Surrogate-model predictions

Formula  Functional  Remark  Work of separation [J/m²]
Pm-3m MgAg(100) on P212121 BaSiO3(001)  ML-predicted r²SCAN+rVV10  this method failed a lab check: work of separation  0.76
HoTl (100)/fcc Co (100) junction  ML-predicted r²SCAN+rVV10  -  3.34
Fm-3m NdTe(100) on P213 CoSi(110)  ML-predicted r²SCAN+rVV10  -  1.74
LaNi₂ (100)/SiO₂ (100) [I-42d] junction  ML-predicted r²SCAN+rVV10  this method failed a lab check: work of separation  2.77
Fm-3m Ir2P(100) on I4/mcm Ta2B(001)  ML-predicted r²SCAN+rVV10  -  7.14
MgWO₄ (010)/Ca₃BiN (100) junction  ML-predicted r²SCAN+rVV10  -  1.27
NbGe₂ (10-10)/LaLuO₃ (100) junction  ML-predicted r²SCAN+rVV10  this method failed a lab check: work of separation  1.6
Cr₂AlC (0001)/hexagonal CdS (11-20) junction  ML-predicted r²SCAN+rVV10  this method failed a lab check: work of separation  2.4
ZrIr₃ (111)/HfSe₂ (0001) junction  ML-predicted r²SCAN+rVV10  this method failed a lab check: work of separation  1.36
YMg (110)/SiC (110) [F-43m] junction  ML-predicted r²SCAN+rVV10  this method failed a lab check: work of separation  3.23
Mn₃Ga (001)/V₃Sb (100) junction  ML-predicted r²SCAN+rVV10  -  3.64
fcc Co (111)/CsPbF₃ (100) junction  ML-predicted r²SCAN+rVV10  this method failed a lab check: work of separation  0.67
Fm-3m Al(100) on P6/mmm ScB2(0001)  ML-predicted r²SCAN+rVV10  -  3.86
Pt₃Sn (111) coating on ZnWO₄ (010)  ML-predicted r²SCAN+rVV10  this method failed a lab check: a work of adhesion's change between two substrates  0.74
monoclinic MoO₂ (10-1)/Ta₂C (01-11) junction  ML-predicted r²SCAN+rVV10  -  3.03
NiSi (001)/NaInSe₂ (11-20) junction  ML-predicted r²SCAN+rVV10  this method failed a lab check: work of separation  1.17
Sc (0001) coating on W₅Si₃ (101)  ML-predicted r²SCAN+rVV10  this method has passed no lab check, and failed one on pairs that react  4.05
cubic GaN (100)/BP (100) junction  ML-predicted r²SCAN+rVV10  -  5.68
HfTe₂ (0001)/Hf₂Ge (112) junction  ML-predicted r²SCAN+rVV10  -  1.2
Ti₂C (100)/InAs (100) junction  ML-predicted r²SCAN+rVV10  this method failed a lab check: work of separation  2.78
P21/c MoO2(010) on P42/mnm CoF2(101)  ML-predicted r²SCAN+rVV10  this method failed a lab check: work of separation  1.9
MgGeO₃ (110)/AlP (110) junction  ML-predicted r²SCAN+rVV10  -  0.72
LuMg (100)/HgIn (01-12) junction  ML-predicted r²SCAN+rVV10  -  2.6
Sr (111) coating on SrMoO₃ (110)  ML-predicted r²SCAN+rVV10  this method has passed no lab check, and failed one on pairs that react  1.55